# Properties predicted by machine learning (not simulated directly)

We ran ML-r²SCAN on NiZnBi (F-43m, #216) and found that its bulk modulus B0 is 95 GPa.
When SrSiF6 (Fm-3m) is calculated with ML-HSE06, the predicted energy gap is 9.66 eV.
We ran ML-r2SCAN+rVV10 on Ag2MgGeTe4 (P-1, #2) and found that its bulk modulus B0 is 38.3 GPa.
When a Ta5Si3(110) [I4/mcm]/Nb3Se4(10-10) [P63/m] stack is calculated with ML-r2SCAN+rVV10 (remark: this method failed a lab check), the ideal work of separation (W_sep) is 2.37 J/m^2.
When the SrZrO3(010) [Pnma]/InP(100) [F-43m] interface is calculated with ML-r2SCAN+rVV10 with HSE06 band edges, the band offset VBM(SrZrO3) − VBM(InP) is -2.05 eV.
We ran ML-HSE06 on K2TaF7 (P21/c, #14) and found that its predicted energy gap is 8.01 eV.
When monolayer BiOI on ZrSiS is calculated with ML-r2SCAN+rVV10 with HSE06 band edges (remark: this method failed a lab check), the barrier height ΦBn is 0.03 eV.
When the SrHfO3(010) [Pnma]/La2SiO5(100) [P21/c] interface is calculated with ML-r2SCAN+rVV10 with HSE06 band edges, the band offset VBM(SrHfO3) − VBM(La2SiO5) is 0.13 eV.
We ran ML-r2SCAN with HSE06's shift on amorphous Al51Zr49 oxynitride with 50% N (remark: a learned potential made the glass; this method failed a lab check) and found that its predicted Tauc optical gap is 3.43 eV.
We ran ML-r2SCAN+rVV10 on a Cu2CdSiSe4(010) [Pmn21]/BN(0001) [P63/mmc] stack (remark: this method failed a lab check) and found that its ideal work of separation (W_sep) is 0.29 J/m^2.
When amorphous As28Ge16Ti17Te39 is calculated with ML-r²SCAN (remark: a learned potential made the glass), the ε(0) is 22.6.
We ran ML-r²SCAN on a dilute Ag dopant in fcc Al and found that its enthalpy of dissolution of the solute from its elemental form is 0.21 eV.
We ran ML-r²SCAN on SrLa3Ni2Ag2B2 (Pmma, #51) and found that its Drude plasma frequency is 2.63 eV.
We ran ML-r²SCAN on MgAlGeN3 (Cc, #9) and found that its bulk modulus B0 is 178 GPa.
We ran ML-G0W0 with spin-orbit coupling on Ag2CdSnSe2Te2 (C2, #5) and found that its predicted energy gap is 0.54 eV.
We ran ML-r2SCAN+rVV10 with HSE06 band edges on Fm-3m SrCl2(110) on Fd-3m Ge(111) and found that its band offset VBM(SrCl2) − VBM(Ge) is -3.84 eV.
When amorphous Sb40Sn25In21Zn14 oxide is calculated with ML-r2SCAN+rVV10 (remark: a learned potential made the glass), the formation energy E_f is -1.67 eV per atom.
When Ba vacancy hopping in BaY2O4 (Pnma, #62) (ion charge: 2, path: the easiest) is calculated with ML-r2SCAN on a learned potential's paths, the diffusion energy barrier is 0.72 eV.
When amorphous Zr-Nb-Bi-O (cation ratio Zr:Nb:Bi = 41:32:27) is calculated with ML-r2SCAN+rVV10 (remark: a learned potential made the glass), the E is 87 GPa.
We ran ML-r2SCAN, quasi-harmonic to first order on Mg2TiSnO6 (R3, #146) and found that its r²SCAN orientation-averaged coefficient of linear thermal expansion at 300 K is 7.5 ×10⁻⁶ K⁻¹.
We ran ML-r2SCAN with hybrid band edges on a GaN channel with an amorphous Zr0.7Lu0.3Te1.85 dielectric (remark: a learned potential made the glass; this method failed a lab check) and found that its conduction band offset (Zr0.7Lu0.3Te1.85 relative to GaN) is 0.88 eV.
We ran ML-HSE06 + SOC on InGaAs (50% In)/MgSeTe (6.25% Te), pseudomorphic on GaSb(001) (remark: this method failed a lab check) and found that its band offset CBM(MgSe0.9375Te0.0625) − CBM(In0.5Ga0.5As) is 1.24 eV.
When FeAuF6 (R-3, #148) is calculated with ML-r2SCAN+U and HSE06, the high-frequency relative permittivity is 3.34.
When largely disordered Be3Ba deposited on amorphous ZrO2, with 4.5 interfacial O atoms per nm² is calculated with ML-r²SCAN (remark: a learned potential made the glass; this method failed a lab check), the effective workfunction Φ_eff is 3.45 eV.
When the LiB3O5(100) [Pna21]/SrO(100) [Fm-3m] interface is calculated with ML-r2SCAN+rVV10 with HSE06 band edges, the band offset VBM(LiB3O5) − VBM(SrO) is -2.23 eV.
We ran ML-r²SCAN on Cd5Se4S (R3m) and found that its high-frequency dielectric constant ε∞ (r2SCAN) is 6.30.
When Mn2Ni7Sn2O16 (P63, #173) (at 300 K) is calculated with ML-r2SCAN+U, the isotope-pure lattice thermal conductivity (LTC) is 8.7 W/m-K.
When the (101) surface plane of WOs (P4/mmm, #123) is calculated with ML-r²SCAN, the work function Φ is 5.03 eV.
We ran ML-r²SCAN on Sr5V6O18 (Pc, #7) (remark: without LO-TO splitting) and found that its top zone-centre optical mode is 865 cm^-1.
We ran ML-r2SCAN+rVV10 on the TaNiTe2 homobilayer (remark: this method failed a lab check) and found that its work of adhesion (Wad) is 0.372 J/m^2.
When LaSmRhN2O4 (P-1, #2) is calculated with ML-HSE06, the high-frequency relative permittivity is 5.36.
When amorphous Si71Zr17B12 oxide is calculated with ML-r2SCAN+rVV10 (remark: a learned potential made the glass), the material density is 2.63 g/cc.